Estimates for ideal, clean interfaces

Pnma Nb2C(201) on Pmn21 Cu3AsS4(010)
functional: ML-estimated r²SCAN+rVV10
remark: this method failed a lab check: work of separation
work of separation: 3.5 J m-2

Fm-3m Al (100) with an Im-3m Fe (111) overlayer
functional: ML-estimated r²SCAN+rVV10
work of separation: 3.98 J m-2

R-3m RbPrSe2 (10-14) with an Im-3m Mo (110) overlayer
functional: ML-estimated r²SCAN+rVV10
remark: this method failed a lab check: work of separation
work of separation: 1.46 J m-2

R3c BiFeO3 (11-20) with a P4/mmm MnPd (110) overlayer
functional: ML-estimated r²SCAN+rVV10
remark: this method failed a lab check: work of separation
work of separation: 2.09 J m-2

R-3m RbLuO2 (0001) with a Fm-3m Pb (110) overlayer
functional: ML-estimated r²SCAN+rVV10
remark: this method failed a lab check: work of separation
work of separation: 0.35 J m-2

I41/amd Mo2N (100) with a Fm-3m Pt (110) overlayer
functional: ML-estimated r²SCAN+rVV10
work of separation: 4.05 J m-2

P63/mmc Mg (0001) with a Fd-3m NdPt2 (100) overlayer
functional: ML-estimated r²SCAN+rVV10
work of separation: 2.42 J m-2

P63mc CdSe (11-20) with an I4/mmm TaNi2 (110) overlayer
functional: ML-estimated r²SCAN+rVV10
remark: this method failed a lab check: work of separation
work of separation: 1.75 J m-2

I-42m Cu2HgGeS4 (001) with a Fd-3m LaMg2 (100) overlayer
functional: ML-estimated r²SCAN+rVV10
remark: this method failed a lab check: work of separation
work of separation: 2.29 J m-2

Fm-3m Pt (110) with a P6/mmm BaAg5 (0001) overlayer
functional: ML-estimated r²SCAN+rVV10
work of separation: 3.23 J m-2

R-3m Ti8C5 (01-12) with a Fm-3m TiC (100) overlayer
functional: ML-estimated r²SCAN+rVV10
work of separation: 4.47 J m-2

P63/mmc Hf (0001) with a Fm-3m YSb (100) overlayer
functional: ML-estimated r²SCAN+rVV10
work of separation: 2.17 J m-2